ML-DFT-r2SCAN gives a dilute Nb dopant in aluminum (Al) (I4/mmm) a solution energy relative to the elemental solute of -1.05 eV. ML-DFT-r2SCAN predicts that Ba2InGaO5 (P63/mmc) has a high-frequency dielectric constant ε∞ (r2SCAN) of 3.82. ML-r2SCAN+rVV10 with HSE06 band edges predicts that ML α-In2Se3 (tetrahedral In down) contacted by NbSe2 (remark: this method failed a lab check) has an electron barrier height of 1.34 eV. ML-r2SCAN+U predicts that SrCu3Mn2Ru2O12 (C2/m) has a formation energy of -1.53 eV atom⁻¹. ML-r2SCAN+rVV10 with HSE06 band edges gives monolayer TiS3 on Ir(100) (remark: this method failed a lab check) an electron barrier height of 0.07 eV. ML-r2SCAN with HSE06 band edges predicts that substitutional niobium on the zirconium site in Ba2HfZrTe2O12 (P1) (remark: further charges may be stable) has a (0/+) donor level above the valence band of 3.40 eV. ML-r2SCAN+U predicts that a pair of Fe_Ta and Ta_Fe antisite defects in iron(III) tantalate (FeTaO4) (C2/m) (charge: 0) has a total energy change on exchanging the positions of two nearby atoms of 1.52 eV. ML-r2SCANh predicts that Zn2HfO4 (I-42d) has an optical dielectric constant of 3.68. ML-DFT-r2SCAN gives Sc6IrSb2 (P-62m) a formation energy of -0.88 eV atom⁻¹. ML-r2SCAN+rVV10 predicts that K2LaGaS4 (P212121) has a G-modulus of 18.4 GPa. ML-r2SCAN+rVV10 with HSE06 band edges predicts that substitutional lithium on the magnesium site in MgZnTe2 (P-4m2) (remark: further charges may be stable) has a (-/0) acceptor level above the valence band of 0.28 eV. ML-r2SCAN+rVV10 gives the PdCoO2(0001) [R-3m]/XeIF7(001) [I4/m] interface, coincidence cell 2 (remark: this method failed a lab check) a work of separation of 2.01 J/m2. ML-r2SCAN with HSE06's shift predicts that a-(ZnO)0.734(La2O3)0.266 (remark: a learned potential made the glass; this method failed a lab check) has an estimated Tauc band gap of 3.61 eV. ML-DFT-r2SCAN predicts that SrAuIn2Ge (I4mm) has a bulk modulus of 60 GPa. ML-r2SCAN+rVV10 predicts that a Hg4TeSe3(120) slab (Pmn21) has a surface energy γ of 0.24 J/m2. ML-DFT-r2SCAN gives NaAl2In2Au2 (P21) a G-modulus of 27.5 GPa. ML-HSE06+D3 predicts that a neutral selenium vacancy defect in TlY4In6AlSe18 (Pm) (Se-rich regime) has an E_f of 0.68 eV. ML-DFT-r2SCAN gives a dilute Si dopant in chromium (Cr) (P63/mmc) a solution energy relative to the elemental solute of -0.77 eV. ML-DFT-r2SCAN gives an In3PTe3(010) slab (Cc) (from the bulk band edges) an ionization potential of 5.00 eV. ML-DFT-r2SCAN gives MnRhPtGa (I-4m2) a resistivity ρ at 300 K of 16.1 micro-ohm cm. ML-DFT-r2SCAN predicts that Zr4C2SbS (P-6m2) has a bulk modulus of 155 GPa. ML-r2SCAN+rVV10 with HSE06 band edges gives an AlN(10-10) [P63mc]/MgCN2(01-12) [R-3m] stack a ΔEv (AlN relative to MgCN2) of 0.26 eV. ML-r2SCAN with HSE06 band edges predicts that Sr5Ge3 on Ga2AsSb(110) (remark: this method failed a lab check) has an electron barrier height of 0.17 eV. ML-DFT-r2SCAN predicts that the N impurity in Pd at T = 400 K has a ΔG_seg at grain boundaries of -0.44 eV. ML-DFT-r2SCAN gives a Zr3Be2B4(11-1) slab (C2/m) a surface energy γ of 2.88 J/m2. ML-DFT-r2SCAN predicts that Mg6ZrO8 (Fm-3m) has an average linear thermal expansivity at room temperature of 11.8 10⁻⁶/K. ML-r2SCAN+rVV10 predicts that the TiAl3(112) [I4/mmm]/IrO2(110) [P42/mnm] interface (remark: this method failed a lab check) has a work of separation of 4.05 J/m2. ML-HSE06 + spin-orbit coupling predicts that In0.25Al0.75As0.3125P0.6875/GaAs0.625P0.375 on GaAs(110) (remark: this method failed a lab check) has a ΔEc (GaAs0.625P0.375 relative to In0.25Al0.75As0.3125P0.6875) of 0.07 eV. ML-DFT-r2SCAN gives amorphous Co80Nb12B8 alloy (at.%) (remark: a learned potential made the glass) a formation energy per atom of 0.07 eV atom⁻¹. ML-DFT-r2SCAN gives Cu and Y on each other's sites in Y2Cu3Ga5 (P-4m2) (charge: 0) a total energy change on exchanging the positions of two nearby atoms of 2.53 eV. ML-r2SCAN with HSE06 band edges gives interstitial oxygen in sodium hexatitanate (Na2Ti6O13) (C2/m) (remark: further charges may be stable) a (0/+) donor level above the valence band of 1.63 eV. ML-r2SCAN+rVV10 predicts that the W(110)–KCl(110) interface (remark: this method failed a lab check) has a work of separation of 0.54 J/m2.